Surrogate-model predictions

1. tetragonal NbP(101) on body-centered tetragonal In(101): surrogate r²SCAN+rVV10 work of separation W_sep 1.95 J m⁻²
2. hexagonal TiB₂(101̄2) on orthorhombic CaCl₂(110): surrogate r²SCAN+rVV10 (remark: this method failed a lab check: work of separation) work of separation W_sep 0.93 J m⁻²
3. cubic SnF₃(110) on cubic C(110): surrogate r²SCAN+rVV10 work of separation W_sep 0.97 J m⁻²
4. I4/mmm NbGa3(112) on P63/mmc LiO(0001): surrogate r²SCAN+rVV10 (remark: this method failed a lab check: work of separation) work of separation W_sep 0.81 J m⁻²
5. P4/mbm Mo3B2(100) on I-4m2 KGa3(112): surrogate r²SCAN+rVV10 (remark: this method failed a lab check: work of separation) work of separation W_sep 2.72 J m⁻²
6. P63/mmc Mg(10-10) on R-3m Bi2Se3(0001): surrogate r²SCAN+rVV10 (remark: this method failed a lab check: work of separation) work of separation W_sep 1.1 J m⁻²
7. γ′-Cu₃Al(021) on CaCu5-type YCo₅(0001): surrogate r²SCAN+rVV10 work of separation W_sep 3.84 J m⁻²
8. tetragonal TeO₂(101) on orthorhombic Ba₅Sb₄(100): surrogate r²SCAN+rVV10 work of separation W_sep 1.08 J m⁻²
9. rutile RuO₂(110) on tetragonal BaSe₃(100): surrogate r²SCAN+rVV10 (remark: this method failed a lab check: work of separation) work of separation W_sep 0.92 J m⁻²
10. Pm-3m CuAu3(110) on P6/mmm BaAg5(0001): surrogate r²SCAN+rVV10 work of separation W_sep 2.29 J m⁻²
11. cubic YZn(100) on orthorhombic SrHfO₃(101): surrogate r²SCAN+rVV10 (remark: this method failed a lab check: work of separation) work of separation W_sep 1.58 J m⁻²
12. β′-TaRu(101) on trigonal PtS₂(0001): surrogate r²SCAN+rVV10 (remark: this method failed a lab check: work of separation) work of separation W_sep 2.25 J m⁻²
13. orthorhombic RuB₂(001) on cubic Li₃Sb(100): surrogate r²SCAN+rVV10 (remark: this method failed a lab check: work of separation) work of separation W_sep 2.36 J m⁻²
14. P6/mmm TiB2(10-11) on P63mc BeO(11-20): surrogate r²SCAN+rVV10 (remark: this method failed a lab check: work of separation) work of separation W_sep 0.78 J m⁻²
15. antiperovskite K₃AuO(110) on hexagonal LiO(112̄0): surrogate r²SCAN+rVV10 work of separation W_sep 1.25 J m⁻²
16. orthorhombic V₃B₄(001) on tetragonal TiAlN₂(001) [rock salt (100)]: surrogate r²SCAN+rVV10 work of separation W_sep 6.5 J m⁻²
17. C15 NdMg₂(110) on orthorhombic LaRh(010): surrogate r²SCAN+rVV10 work of separation W_sep 1.49 J m⁻²
18. NiAs-type RhTe(101̄0) on tetragonal Pd₄S(100): surrogate r²SCAN+rVV10 work of separation W_sep 2.03 J m⁻²
19. I4/mmm WSi2(110) on P63/mmc Zr(10-11): surrogate r²SCAN+rVV10 work of separation W_sep 4.14 J m⁻²
20. cubic Pd₁₃Te₃(111) on trigonal CaMg₂Sb₂(0001): surrogate r²SCAN+rVV10 (remark: this method failed a lab check: work of separation) work of separation W_sep 2.46 J m⁻²
21. monoclinic PbTi₃O₇(101) on cubic Si(111): surrogate r²SCAN+rVV10 work of separation W_sep 1.51 J m⁻²
22. α-Pt₂Si(112) on rhombohedral LaAlO₃(011̄2): surrogate r²SCAN+rVV10 (remark: this method failed a lab check: work of separation) work of separation W_sep 1.77 J m⁻²
23. P-6m2 WN(0001) on P6/mmm YGa2(0001): surrogate r²SCAN+rVV10 work of separation W_sep 5.47 J m⁻²
24. Fm-3m Co2FeAl(111) on P4/mbm Nb3B2(100): surrogate r²SCAN+rVV10 work of separation W_sep 4.72 J m⁻²